Learned estimates of DFT results for possibly hypothetical materials (not first-principles results)

formula & method & remark & density [g/cm³] \\
\hline
glassy Zr0.82Te0.16Sc0.02O1.45N0.36 & ML-r2SCAN+rVV10 & a learned potential made the glass & 5.53 \\